ML-r2SCAN gives hexagonal Dy$_{5}$Sc$_{10}$Si$_{9}$Te$_{2}$Se [P6$_{3}$/mcm] a negative ratio of transverse to axial strain of 0.21.

ML-r2SCAN+rVV10 gives rhombohedral YZrSb$_{2}$ [R$\bar{3}$m] a negative ratio of transverse to axial strain of 0.27.

ML-r2SCAN gives hexagonal CaMgSbN [P6$_{3}$/mmc] a negative ratio of transverse to axial strain of 0.25.

ML-r2SCAN gives trigonal YF$_{3}$ (yttrium trifluoride) [P$\bar{3}$c1] a negative ratio of transverse to axial strain of 0.32.

ML-r2SCAN predicts that trigonal ZrAlInNi [P$\bar{3}$1m] has a negative ratio of transverse to axial strain of 0.27.

ML-r2SCAN predicts that trigonal Lu$_{2}$La$_{4}$Sn$_{3}$O$_{2}$ [P31m] has a negative ratio of transverse to axial strain of 0.26.

ML-r2SCAN predicts that orthorhombic Sr$_{2}$InAlS$_{5}$ [Cmc2$_{1}$] has a negative ratio of transverse to axial strain of 0.29.

ML-r2SCAN gives orthorhombic ScCr$_{5}$Ag$_{2}$ [Cmm2] a negative ratio of transverse to axial strain of 0.25.

ML-r2SCAN predicts that GaTl3C3 [P63/mmc] has a negative ratio of transverse to axial strain of 0.32.

ML-r2SCAN predicts that SrCaH4 [Cmc21] has a negative ratio of transverse to axial strain of 0.21.

ML-r2SCAN+U gives orthorhombic SrVOF$_{4}$ [Pca2$_{1}$] a negative ratio of transverse to axial strain of 0.29.

ML-r2SCAN gives tetragonal YMnRuC$_{2}$ [I$\bar{4}$m2] a negative ratio of transverse to axial strain of 0.33.